Machine-learning estimates, not calculations

| Crystal | Space group | Case | Functional | Remark | Result |
|---|---|---|---|---|---|
| silicon | - | Co_i interstitial next to a Na_i interstitial | ML-predicted HSE06 | shallow levels aren't counted | +1/0 level relative to the VBM 1.02 eV |
| HfZrO4 | Pc | W_Hf-Zn_Hf pair, an ordered alloy | ML-estimated HSE06 | shallow levels aren't counted | -5/-6 ionization level above the VBM 5.56 eV |
| α-Al2O3 | - | Fe-on-Al substitution immediately neighbouring a single C atom replacing Al | ML-HSE06 | shallow levels aren't counted | +1/0 ionization level above the VBM 3.5 eV |
| α-Ge | - | Te at a Ge site next to a Ge interstitial | surrogate HSE06 | shallow levels aren't counted | (+1/0) level measured from the valence band maximum 0.65 eV |
| monoclinic ZrO2 | P21/c | nearest-neighbor pair of tellurium replacing an oxygen atom and germanium on the zirconium site | ML-estimated HSE06 | shallow levels aren't counted | (+4/+2) level measured from the valence band maximum 1.26 eV |
| monoclinic HfO2 | P21/c | Na_Hf substitution next to Y in place of one Hf atom | estimated HSE06 | shallow levels aren't counted | transition level above valence band (-2/-4) 2.02 eV |
| α-quartz SiO2 | - | complex of B substituting for Si and Cu at a Si site | ML-estimated HSE06 | shallow levels aren't counted | location of ε(0/-1) above the valence band edge 1.59 eV |
| 4H-SiC | - | substitutional Al on the Si site as a nearest neighbour of O at a site normally held by Si | ML-HSE06 | shallow levels aren't counted | 0/-1 level relative to the VBM 1.68 eV |
| bulk 2H-MoS2 | - | Al_Mo-Na_Mo pair | ML-HSE06 | shallow levels aren't counted | -2/-3 thermodynamic level (from VBM) 0.84 eV |
| crystalline InGaZnO4, with Ga and Zn ordered in rows | - | Sn_In-Ta_Zn pair | ML-estimated HSE06 | shallow levels aren't counted | +3/+2 level, VBM-referenced 2.44 eV |
| cubic In2O3 | - | Ti on the In site beside substitutional P on the O sublattice | ML-predicted HSE06 | shallow levels aren't counted | +2/0 thermodynamic level (from VBM) 1.88 eV |
| β-Si3N4 | P63/m | first-neighbour pair formed by the Ga_Si substitutional defect and a single Ge atom replacing Si | estimated HSE06 | shallow levels aren't counted | E(0/-1) − E_VBM 0.56 eV |
| wurtzite AlN | P63mc | sulfur on the nitrogen site beside iron in place of one aluminum atom | ML-predicted HSE06 | shallow levels aren't counted | E(0/-1) − E_VBM 5.57 eV |
| beta-Ga2O3 | C2/m | complex of Sc substituting for Ga and Te in place of one O atom | ML-HSE06 | shallow levels aren't counted | +2/0 thermodynamic level (from VBM) 1.71 eV |
| diamond | - | first-neighbour pair formed by Na at a site normally held by C and a single Sn atom replacing C | surrogate HSE06 | shallow levels aren't counted | energy of the 0/-1 transition above the valence band top 1.84 eV |
| rutile SnO2 | P42/mnm | single Lu atom replacing Sn immediately neighbouring In substituting for Sn | estimated HSE06 | shallow levels aren't counted | thermodynamic charge transition level (+1/0) from the valence band 0.33 eV |